Estimates, from a fitted model

For each compound: ML-estimated band-gap energy [electronvolts]; ML-estimated formation enthalpy [eV/atom]; ML-estimated bulk modulus [GPa]
RbNa₀.₄₄K₀.₅₆Se | 2.62 -1.29 19
Hg₃AsSe₄Cl | 2.15 -0.32 29
FeCoO3 | 1.49 -1.52 220
Y₅K₅Se₆O₂₂ | 4.87 -2.29 37
Zn3MoO6 | 3.15 -1.86 110
InAlTb₄O₉ | 4.58 -3.47 150
Mg₀.₆Mn₀.₄O | 4.51 -2.69 160
NaCsCO3 | 5.68 -1.97 34
Na₃.₄Li₀.₆Si₂₃ | 0.94 -0.04 80
SnAgLiSrS₄ | 2.10 -1.13 42
CaI1.92F0.08 | 5.95 -1.92 14
Cs₀.₃K₀.₇BiO₂ [C2/c, no. 15] | 2.69 -1.47 27
Cs₂AgBiBr₄.₁₅I₁.₈₅ | 2.17 -1.17 22
LiSi₃RhO₈ | 3.11 -2.62 80
Ge₂HN₃O₁₂ [R3̄c, no. 167] | 4.85 -0.70 25
As₀.₈Sb₁.₂Se₃ | 1.26 -0.21 28
Na3H0.99SeF0.01 | 3.48 -0.86 29
ZnAl₂Se₃.₃₃Te₀.₆₇ | 3.09 -0.97 47
Sr3B0.62Sb1.38S6 | 2.20 -1.48 38
Co₁.₉Fe₀.₁O₃ | 1.35 -1.28 210
CdTePb₂O₆ | 2.91 -1.28 110
MgAs | 1.08 -0.59 54
RbTe₆As | 0.88 -0.26 16
B₀.₃Au₀.₇F₃ | 3.18 -1.59 15
Cs2SnI0.09Cl5.91 | 4.37 -1.79 10
InAs₀.₃₉Sb₀.₆₁ [F4̄3m, no. 216] | 0.11 -0.19 53
Ga₂Ce₈S₁₅ | 1.95 -2.15 71
Na₀.₆K₀.₄F | 10.67 -2.97 40
SnBa₄H₁₀Br₆N₄ | 3.62 -1.19 21
Sr₀.₀₆Ba₀.₉₄Se₂ | 1.76 -1.58 37
CuBaSe₂ | 1.07 -1.24 44
FeH2CSeO3F | 2.73 -1.24 32